Surrogate-model predictions

| compound | method | remark | work of separation [J/m²] |
|---|---|---|---|
| Cu3Au (100) [Pm-3m]/Cd2GeAs4 (001) [Pnma] | estimated r2SCAN+rVV10 | this method failed a lab check: work of separation | 1.8 |